At the ML-r²SCAN level, tetragonal Ca3Rh2Zn7 (I4/mmm) shows a bulk modulus of 66 GPa.

At the ML-r²SCAN level, trigonal Co7Cu (P3m1) shows a bulk modulus of 208 GPa.